Machine-learning estimates, not calculations

| Formula | Symmetry | Case | Method | Result |
|---|---|---|---|---|
| wurtzite AlN | - | H_i defect with a single W atom replacing Al as its nearest neighbour | ML-predicted HSE06 | stabilization energy of the pair in W_Al(+1) + H_i(-1) → W_Al–H_i(0) 1.45 eV |
| cubic In2O3 | - | one Si atom in place of a host In atom immediately neighbouring Li substituting for In | estimated HSE06 | binding energy of the neutral pair 2.65 eV |
| InGaZnO4 | P2/m | Hf on In's site next to Ta on Zn's site, an ordered alloy | ML-HSE06 | binding energy (positive if they attract) (Fermi level at the valence band's top) -0.55 eV |
| 4H-silicon carbide | - | Sb atom occupying a Si lattice site neighboring a vanadium atom occupying a Si lattice site | surrogate HSE06 hybrid DFT | pairing energy (positive = bound) for Sb(Si)^• + vanadium(Si)′ ⇌ (Sb(Si)-vanadium(Si))^× 0.51 eV |
| 2H-WSe2 | - | nearest-neighbor pair of a chlorine interstitial and fluorine at a selenium site | estimated HSE06 | Fermi-level-dependent binding energy at the valence band's top 0.24 eV |
| CaF2 | Fm-3m | N on F's site next to interstitial F | estimated HSE06 | binding energy in the neutral charge state 3.2 eV |
| quartz (SiO2) | P3221 | Ag on Si's site next to As on Si's site | surrogate HSE06 | binding energy (positive if they attract) (Ag_Si(-3) + As_Si(-1) → Ag_Si–As_Si(-4)) -1.29 eV |
| hexagonal La2O3 | - | substitutional Ga on the La site with a vacant La site as its nearest neighbour | ML-predicted HSE06 | complex binding energy for total charge -1 0.46 eV |
| zinc-blende ZnS | - | extra Fe atom between lattice sites next to one Na atom in place of a host Zn atom | ML-predicted HSE06 | binding energy associated with Na_Zn(-1) + Fe_i(+2) → Na_Zn–Fe_i(+1) 1.24 eV |
| beta-Ga2O3 | C2/m | Mo on the Ga sublattice next to Mo on the Ga sublattice | ML-HSE06 | binding energy for E_F pinned at mid-gap -0.3 eV |
| m-ZrO2 | - | interstitial Cr next to interstitial Zr | surrogate HSE06 | complex binding energy, Cr_i(0) + Zr_i(+1) → Cr_i–Zr_i(+1) 1.06 eV |
| bromellite (BeO) | - | Ge on Be's site next to Sr on Be's site | ML-predicted HSE06 | binding energy with the Fermi level at mid-gap 0.16 eV |
| diamond cubic Si | Fd-3m | first-neighbour pair formed by the F interstitial and F on the Si sublattice | ML-predicted HSE06 | defect-pair binding energy for F_Si(+1) + F_i(+1) → F_Si–F_i(+2) 2.63 eV |
| Hf0.5Zr0.5O2 in hafnia's polar orthorhombic form, with Hf and Zr in alternate (001) planes | - | complex of La on the Hf sublattice and Ti substituting for Zr at nearest-neighbour separation | estimated HSE06 | binding energy with the Fermi level at the conduction band's bottom -0.16 eV |
| diamond-cubic Ge | Fd-3m | first-neighbour pair formed by a single Be interstitial and Sb on the Ge sublattice | ML-predicted HSE06 | binding energy of the neutral pair 0.35 eV |
| cubic diamond (C) | - | single Sn atom replacing C and the K interstitial on neighbouring sites | ML-estimated HSE06 | fixed-charge binding energy (q = -1) 0.3 eV |
| zinc-blende GaAs | F-43m | Al replacing a Ga atom paired with an In_Ga substitution | ML-predicted HSE06 | binding energy associated with Al_Ga(0) + In_Ga(0) → Al_Ga–In_Ga(0) -0.01 eV |
| monoclinic HfO2 | - | sulfur at an oxygen site paired with an iron interstitial | estimated HSE06 | binding energy (attraction positive) for S_O(0) + Fe_i(0) → S_O–Fe_i(0) 0.46 eV |
| orthorhombic Si2N2O | - | O_N-V_O complex | surrogate HSE06 | defect-pair binding energy for O_N(+1) + v_O(+2) → O_N–v_O(+3) -1.28 eV |
| wurtzite GaN | - | P on N's site next to Y on Ga's site | ML-HSE06 | binding energy (positive if they attract) (between neutral defects) -0.44 eV |
| cubic ZnTe | - | C in place of one Te atom beside As at a Te site | ML-predicted HSE06 | binding energy with pair and constituents neutral 0.54 eV |
| wurtzite ZnO | P63mc | complex of chlorine substituting for oxygen and a Zn_i interstitial | ML-HSE06 | binding energy (positive if they attract) (Fermi level at mid-gap) -1.07 eV |
| tetragonal SrTiO3 | I4/mcm | F at an O site paired with Re on the Sr site | ML-HSE06 | charge-neutral pair binding energy -0.02 eV |
| zinc-blende ZnSe | - | C on Se's site next to Ca on Zn's site | ML-HSE06 | pair binding energy for a Fermi level at mid-gap 0.32 eV |
| rutile GeO2 | P42/mnm | O_Ge-Sc_Ge pair | estimated HSE06 | defect-pair binding energy for O_Ge(+1) + Sc_Ge(-1) → O_Ge–Sc_Ge(0) 1.29 eV |
| zinc-blende SiGe | F-43m | Au substituting for Si immediately neighbouring the Be_Ge substitutional defect, an ordered alloy | ML-estimated HSE06 | energy lowering upon pairing, Au_Si(-1) + Be_Ge(-2) → Au_Si–Be_Ge(-3) -0.34 eV |
| β-Si3N4 | - | Ba_Si-C_N complex | ML-estimated HSE06 | binding energy (positive if they attract) (Ba_Si(-1) + C_N(0) → Ba_Si–C_N(-1)) 1.6 eV |
| bulk hexagonal BN | - | Be at a B site paired with Na substituting for B | surrogate HSE06 | binding energy of the complex formed via Be_B(0) + Na_B(0) + h⁺ → Be_B–Na_B(+1) 2.05 eV |
| rutile TiO2 | - | complex of N on the O sublattice and the Na interstitial at nearest-neighbour separation | estimated HSE06 | energy released by the reaction N_O(+5) + Na_i(+1) → N_O–Na_i(+6) 0.03 eV |
| α-Al2O3 | - | N at an interstitial site directly beside interstitial Co | ML-HSE06 | complex binding energy, Co_i(+2) + N_i(0) → Co_i–N_i(+2) 0.91 eV |
| 2H-MoS2 | P63/mmc | As on S's site next to interstitial H | estimated HSE06 | binding energy (attraction positive) for As_S(-1) + H_i(+1) → As_S–H_i(0) 1.38 eV |
| cubic Y2O3 | Ia-3 | B on the Y site next to C in place of one O atom | surrogate HSE06 | complex binding energy with E_F at mid-gap 3.23 eV |